ML estimates for materials that may not exist (not first-principles results).

We ran ML-DFT (r2SCAN) on LaInSe3 (Pnma) and found that its total (electronic + ionic) dielectric constant is 24.7.